Estimated by a model fitted to DFT

## alpha-Al2O3 (R-3c), single Li atom replacing Al paired with Zn on the Al sublattice at nearest-neighbour distance
ML-predicted HSE06 results
remark: shallow levels aren't counted
transition level above valence band (+1/0): 0.69 eV

## polar orthorhombic HfO2, nearest-neighbour pair of F on the O sublattice and S occupying one O site
estimated HSE06 results
stabilization energy of the pair in F_O(+1) + S_O(0) → F_O–S_O(+1): 0.22 eV

## 4H-SiC (P63mc), B on C's site next to Bi on Si's site
surrogate HSE06 results
binding energy (positive if they attract) (B_C(0) + Bi_Si(+1) → B_C–Bi_Si(+1)): 0.76 eV